Surrogate-model predictions

Within ML-predicted r2SCAN+rVV10, Ca2SiO4(110) [Pnma] grown on ZnO(10-10) [P63mc] is found to have an interfacial work of separation of 1.07 J/m^2.
Sn(100) deposited on Ta2O5(111) (B-type pentoxide structure) was studied in ML-predicted r2SCAN+rVV10 (remark: this method failed a lab check: a work of adhesion's change between two substrates), where its interfacial work of separation equals 0.46 J/m^2.
Fm-3m Pd(100) on P6/mmm YCu5(10-10) was studied in ML-predicted r2SCAN+rVV10, where its interfacial work of separation equals 4.19 J/m^2.
Ti2GaN(0001) [P63/mmc] grown on ZrC(100) [Fm-3m] was studied in ML-predicted r2SCAN+rVV10, where its interfacial work of separation equals 3.78 J/m^2.
Within ML-predicted r2SCAN+rVV10, Fe(110) [Im-3m] grown on Sr2TiO4(001) [I4/mmm] (remark: this method failed a lab check: work of separation) is found to have an interfacial work of separation of 0.68 J/m^2.
Within ML-predicted r2SCAN+rVV10, Ti3SiC2(0001) [P63/mmc] grown on ZnGeN2(100) [Pna21] (remark: this method failed a lab check: work of separation) is found to have an interfacial work of separation of 4.21 J/m^2.
Within ML-predicted r2SCAN+rVV10, Lu(0001) [P63/mmc] grown on CuI(100) [F-43m] (remark: this method failed a lab check: work of separation) is found to have an interfacial work of separation of 1.58 J/m^2.
Ce(001) deposited on TiO2-terminated SrTiO3(001) (cubic perovskite structure) was studied in ML-predicted r2SCAN+rVV10 (remark: this method failed a lab check: a work of adhesion's change between two substrates), where its interfacial work of separation equals 2.46 J/m^2.
Within ML-predicted r2SCAN+rVV10, Pm-3m NiAl(110) on R-3m Bi2Se3(0001) (remark: this method failed a lab check: work of separation) is found to have an interfacial work of separation of 0.72 J/m^2.
Within ML-predicted r2SCAN+rVV10, Pm-3m ThTe(110) on Cmc21 Si2N2O(110) (remark: this method failed a lab check: work of separation) is found to have an interfacial work of separation of 2.12 J/m^2.
Within ML-predicted r2SCAN+rVV10, ZnSnP2(101) [I-42d] grown on ScPO4(100) [I41/amd] is found to have an interfacial work of separation of 0.43 J/m^2.
Ba(110) on MgB-ended MgB2(10−14) (aluminium diboride structure) was studied in ML-predicted r2SCAN+rVV10 (remark: this method has passed no lab check, and failed one on pairs that react), where its interfacial work of separation equals 1.57 J/m^2.
Within ML-predicted r2SCAN+rVV10, Sc2Te3(001) [Fddd] grown on KYS2(0001) [R-3m] is found to have an interfacial work of separation of 0.25 J/m^2.
Within ML-predicted r2SCAN+rVV10, Pnma Nb2C(201) on Pm-3m NbO(100) is found to have an interfacial work of separation of 4.73 J/m^2.
Cmcm Nb2B3(010) on R-3m GeSb2Te4(0001) was studied in ML-predicted r2SCAN+rVV10 (remark: this method failed a lab check: work of separation), where its interfacial work of separation equals 2.12 J/m^2.
Fm-3m Ni(100) on Pm-3m Pd3Sn(100) was studied in ML-predicted r2SCAN+rVV10, where its interfacial work of separation equals 3.88 J/m^2.